Learned estimates of DFT results for possibly hypothetical materials (not calculations).

a-(ZrO₂)₀.₄₇₂(HfO₂)₀.₄₀₄(Y₂O₃)₀.₁₂₄; ML-r2SCAN (remark: a learned potential made the glass); εs 21.3
In0.25Al0.6875Ga0.0625As0.4375P0.5625/AlAs0.625P0.375 on GaAs(001); ML-HSE06 with spin–orbit coupling (remark: this method failed a lab check); band offset VBM(In₀.₂₅Al₀.₆₈₇₅Ga₀.₀₆₂₅As₀.₄₃₇₅P₀.₅₆₂₅) − VBM(AlAs₀.₆₂₅P₀.₃₇₅) 0.07 eV
ZnO3 in Pnma; ML-r2SCAN+rVV10; estimated band gap Eg 1.97 eV
skutterudite iridium triarsenide; ML-DD-r2SCANH with spin-orbit coupling; estimated band gap Eg 0.74 eV
Cu₂MgGeSe₄ in No. 146, Cu vacancy (Va_Cu) diffusion, ion charge: 1, path: the easiest; ML-r2SCAN on a learned potential's paths; migration barrier 0.87 eV
BaPr2Se3 in P-3m1; ML-PBEsol; bulk modulus B0 62 GPa
Hf₃CuAl₃Ge₂ in No. 189; ML-r2SCAN; Drude plasma energy ħΩ_p 2.27 eV
C18H30F2O2P2 in P-1; ML-r2SCAN+rVV10; electron band mass 5.9 m_e
Zr₃Al₃N₅ in No. 194; ML-r2SCAN+rVV10; bulk modulus B0 230 GPa
crystalline W3AlN4 on amorphous ZrO2; ML-r2SCAN (remark: a learned potential made the glass); unrelaxed work of separation 2.19 J m⁻²
(100)-oriented BaCu₂S₂ surface in No. 14; ML-r2SCAN; ionization energy 3.21 eV
ThGa₆Se₂Al₆ in No. 2; ML-HSE06; estimated band gap Eg 0.00 eV